Machine-learning estimates, not calculations

film of cubic NiMnSb(111) on monoclinic YTaO4(010); ML-r²SCAN+rVV10 (remark: this method failed a lab check: work of separation); work of separation: 1.36 J/m²
film of tetragonal NbPd3(112) on orthorhombic Ta5B6(010); ML-r²SCAN+rVV10; work of separation: 4.94 J/m²
film of NaTl-type LiGa(110) on cubic LaNi2(111); ML-r²SCAN+rVV10; work of separation: 1.96 J/m²
film of hexagonal Tm(0001) on orthorhombic Ni2Ge(101); ML-r²SCAN+rVV10; work of separation: 3.7 J/m²
film of α-Th(110) on tetragonal Ni3P(110); ML-r²SCAN+rVV10; work of separation: 3.08 J/m²
film of tetragonal Ni3P(100) on cubic TiRu(110); ML-r²SCAN+rVV10; work of separation: 4.53 J/m²
film of β′-NbRu(111) on cubic AlP(111)B; ML-r²SCAN+rVV10 (remark: this method failed a lab check: work of separation); work of separation: 3.47 J/m²
film of cubic LaPb3(100) on tetragonal Ta2Si(101); ML-r²SCAN+rVV10; work of separation: 2.19 J/m²